Approximate values: calculated results with some random noise added.

Result for the Cu-N pair (CuZn–NO) in wurtzite ZnO, approximate HSE level, transition level above valence band (+2/0): about 0.63 eV.
The upper bound on the migration barrier (in all three dimensions) that approximate r²SCAN assigns to migration of the Ti interstitial in rhombohedral LaAlO3 (+2 charge state) (remark: At the highest saddle the closed shell isn't the lowest electronic state; If the spin changes on the way, to 2 unpaired electrons, the barrier in r2SCAN could be as low as 0.64 eV; If the spin changes on the way, to 2 unpaired electrons, the barrier in HSE06 could be as low as 0.59 eV) is about 1.25 eV.
Note on Sn substituting for Ge or Si at the interface between Si0.5Ge0.5 and the Ge(001) substrate (1.55×10¹⁴ per cm²) (remark: the alloy is an ordered stand-in): energy relative to the main interface site (in place of Ge, in the interior of Ge) with approximate HSE is 0.1 eV.
If approximate HSE is used for As on C's site next to interstitial H in C (Fd-3m), the resulting binding energy (positive if they attract) (between neutral defects) is 1.85 eV.
Modelling vacancy-mediated C diffusion on the O sublattice in polar orthorhombic HfO2 (neutral) with approximate HSE, one finds that the migration barrier (along [0 0 1]) is about 1.79 eV.
For the metastable transition level below conduction band (+2/+1) for the N-Si pair (NO–SiHf) in zircon-type HfSiO4, the approximate HSE value is about 5.11 eV.
Note on the Na-Y pair (NaCa–YCa) in fluorite CaF2: transition level below conduction band (+1/0) with approximate HSE is 8.80 eV.
The binding energy (positive if they attract) (between neutral defects) that approximate HSE assigns to the S-vacancy pair (SP–VP) in zincblende GaP (F-43m) (remark: the host may rearrange around S_P–v_P(0); S_P–v_P can rearrange into a lower defect; v_P can rearrange into a lower defect) is 1.43 eV.
For the Ta-H pair (Ta_Hf–H_i) in baddeleyite-type HfO2, the transition level above valence band (-1/-2) expected from approximate r²SCAN is about 4.31 eV.
The approximate r²SCAN result for the upper bound on the migration barrier (in all three dimensions) of migration of the Hf interstitial in bulk 2H-WS2 (neutral) (remark: In r2SCAN a form with the displaced host atom further from the guest, or the host further rearranged, lies up to 0.2 eV below the lowest compact form; If the spin changes on the way, to 2 unpaired electrons, the barrier in r2SCAN could be as low as 0.64 eV; If the spin changes on the way, to 2 unpaired electrons, the barrier in HSE06 could be as low as 0.69 eV) is 1.77 eV.
